| Compound | Space group | Method | Remark | Result |
|---|---|---|---|---|
| cubic HfN(100) contact to cubic YN(100) | - | ML-r²SCAN+rVV10 with HSE06 band edges | this method failed a lab check | electron barrier -0.36 eV |
| orthorhombic TmIrGa | Cccm, No. 66 | ML-r2SCAN meta-GGA | - | plasma frequency 4.06 eV |
| tetragonal MnV8CrFe3Co3 | P4_2/n, No. 86 | ML-r2SCAN meta-GGA | - | plasma frequency 3.27 eV |
| Nb18N19 | Pmmm | ML-r2SCAN meta-GGA | - | plasma frequency 3.96 eV |